README: all listed values are machine-learned estimates of what the stated method would give and should not be cited as calculations or measurements. Some random noise has been added.

In the estimated r2SCAN+rVV10 description of an interface holding a sheet density of 4.9e14 oxygen atoms per cm² between Sb(0001) and V-ended SrVO3(001) (remark: this method has passed no lab check, and failed one on pairs that react), the film-substrate work of separation (including relaxation, with the impurity remaining on the surface where it is more stable) is 0.4 J/m^2.
For a layer of Ag(111) on a substrate of Ca-ended CaSnO3(010) with 11.8 magnesium atoms per square nanometre sandwiched between them (remark: not checked against measurements), the film-substrate work of separation (including relaxation, with the impurity remaining on the surface where it is more stable) at the estimated r2SCAN level of theory is 1.23 J/m^2.
If you need the binding energy (positive if they attract) (between neutral defects) for an oxygen–indium defect pair (O_{i}–In_{Si}) in zinc-blende GeSi (ordered alloy), estimated HSE06 gives 0.7 eV.
Result for an Ag–Cr defect pair (Ag_{Ge}–Cr_{Si}) in zinc blende Si0.5Ge0.5 (long-range-ordered alloy), estimated HSE06 level, binding energy (positive if they attract) (between neutral defects): about -0.05 eV.
Our estimated HSE06 estimate of the complex binding energy (neutral defects, > 0 is attractive) for a barium–molybdenum defect pair (Ba_Zr–Mo_Zr) in monoclinic ZrO2 (P21/c, no. 14) is 2.1 eV.
Estimated work of adhesion (energy per area to part the interface into relaxed surfaces, leaving the impurity where the energy is lower) for the NiAl(110)/Ni2Si(210) stack with boron at 11.3 atoms per nm² between the layers (remark: this method has passed no lab check, and failed one on pairs that react) (estimated r2SCAN+rVV10): about 3.5 J/m^2.
For one platinum atom in an interstitial position bound to a vacant site bordered by two P in substitutional positions in Ge (remark: all defects neutral), we find the estimated HSE06 interstitial trapping energy to be 4.3 eV.
For reference, the estimated HSE06 trap binding energy (last interstitial only, all species neutral, positive if trapped) for an extra chlorine atom between lattice sites trapped by a complex of one vacancy and four Te on adjoining lattice sites in Si is 0.43 eV.
As for the Mnᵢ-Hfᵢ associate in cubic In₂O₃, the pairing energy (positive if bound) for neutral defects with estimated HSE06 comes out at -0.9 eV.
Going by estimated HSE06, the binding energy (positive if they attract) (between neutral defects) for the (Na_Ge + Re_Ge) complex in α-germanium should be 1.99 eV.
System: Pt on Ga's site next to Zn on Ga's site in zinc-blende GaSb (F-43m); functional: estimated HSE06; binding energy E_b (neutral pair from neutral constituents, positive if bound): 0.2 eV.
In this work, the binding energy (positive if they attract) (between neutral defects) for the Cu-Mn pair (Cu_{i}–Mn_{Ge}) in α-quartz GeO2 (P3_121) at the estimated HSE06 level is about 3.89 eV.
Estimated pairing energy (positive if bound) for neutral defects for the Pt_Ge-V_Si complex in zinc-blende SiGe (an ordered alloy) (estimated HSE06): about 1.81 eV.
